ML-r²SCAN+U predicts that CaMo(VO4)2 in P-3 has an elastic constant C$_{13}$ of 23 GPa.
ML-r²SCAN+U gives TiMn(PO$_{4}$)$_{2}$ in C2/m, No. 12 an elastic constant C$_{13}$ of 57 GPa.